Rough figures, taken from calculations and perturbed at random.

We report the approximate r²SCAN+rVV10 with HSE06 band edges conduction band offset Ec(film) − Ec(substrate) for orthorhombic perovskite BaTiO3(010) with a cubic antiperovskite Ca3PN(110) overlayer as 0.78 eV.
The approximate HSE06 number for the charge-state transition level (4+/2+) under the CBM of Sn on Zn's site next to Sn on Zn's site in wurtzite ZnO (P63mc) (remark: Sn_Zn–Sn_Zn(+4) may not be converged) is about 0.95 eV.
The approximate HSE06 + spin-orbit coupling prediction for the ΦBn shift of arsenic replacing silicon at site 2 (surrounded by 2 Mo and 3 Si) in atomic plane 1 of sample 1 of an amorphous Mo0.33Si0.67 contact on silicon is 0.15 eV.
Q: What is the approximate r2SCAN E_rel (lowest found at r = 4.7 Å, q = -1, zero at the nearest pair) for a substitutional Cu impurity at the Ga site complexed with a substitutional S impurity at the As site in zinc-blende GaAs? A: 0.56 eV.
The predicted highest solute-jump saddle-point energy Esp for Zr migration by the vacancy mechanism in Sc2O3 (Ia-3, bixbyite, on Sc's site, paired with a vacancy of Sc, charge -2), using approximate r2SCAN, is 2.83 eV.
In the case of migration of the Sb interstitial in rhombohedral lanthanum aluminum oxide (LaAlO3) (R-3c, no. 167, rhombohedral, charge state +3), the energy barrier for three-dimensional migration from approximate r2SCAN is 2.03 eV.
Next is rhombohedral KErTe2(0001) with a tetragonal AgAuF4(112) overlayer (remark: 4f levels left out), where approximate r²SCAN+rVV10 with HSE06 band edges puts the valence band offset Ev(film) − Ev(substrate) at -2.6 eV.
Method: approximate r2SCAN; property: energy of segregation per defect; structure: the Ru (10-13) grain boundary with C segregated to interstitial sites 1 and 3; value: -1.1 eV.
In the approximate r2SCAN description of P on In's site next to Zn on In's site in zinc-blende InP (F-43m), the complex binding energy (P_In^{+} + Zn_In^{-} → (P_In-Zn_In)^{0}, positive means attraction) is 0.26 eV.
The table lists the approximate r²SCAN+rVV10 with HSE06 band edges Schottky barrier height for electrons for hexagonal Hf2S(10-12)/monoclinic MgWO4(11-1) (remark: this method failed a lab check: a barrier's change between two metals on one substrate) as 0.34 eV.
Density functional theory with approximate PBE0 puts the charge-state transition level (3+/2+) referenced to the VBM for a substitutional N impurity at the O site complexed with a vacant O site in tetragonal ZrSiO4 (I4_1/amd, no. 141) at about 1.46 eV.
At the approximate HSE06 level, the charge-state transition level (0/-) under the CBM for Hf on La's site next to interstitial H in hexagonal La2O3 (P-3m1) (remark: a level of Hf_La–H_i(-1) may be missing) is about 0.18 eV.
The predicted valence band offset Ev(first layer) − Ev(second layer) for Al0.5Ga0.5As0.875P0.125/GaAs (substrate: GaAs(001)), using approximate HSE06 + spin-orbit coupling, is -0.29 eV.
Question: For a substitutional Cl impurity at the O site complexed with a substitutional Mg impurity at the Ga site in monoclinic Ga2O3, what is the complex binding energy (Cl_O^{+} + Mg_Ga^{-} → (Cl_O-Mg_Ga)^{0}, positive means attraction) in approximate HSE06? Answer: 0.50 eV.
The approximate r²SCAN (Ansatz, on a learned potential's structure, mesh ang: 24) data give the energy of segregation per defect for a Σ13(134) iridium grain boundary with F and N substituted at the spacious and compressed sites respectively and an additional N atom in interstitial void 3 as -0.9 eV.
